A fitted model's guesses for real and hypothetical materials:

According to ML-r²SCAN+rVV10 with HSE06 band edges, Pm-3m Ti3AlN(110) on Fm-3m AgCl(110), fit 4 (remark: this method failed a lab check) has an electron barrier of 0.34 eV. According to ML-r²SCAN+rVV10 with HSE06 band edges, Ti (0001)/4H SiC (0001)B, lattice match 4 (remark: this method failed a lab check) has an electron barrier of 0.92 eV. According to ML-r²SCAN+rVV10 with HSE06 band edges, WTe2 (001)/cubic ZrO2 (111) (remark: this method failed a lab check) has an electron barrier of 1.94 eV. According to ML-r²SCAN+rVV10 with HSE06 band edges, Na (110)/InAs (110), lattice match 2 (remark: this method failed a lab check) has an electron barrier of -0.53 eV.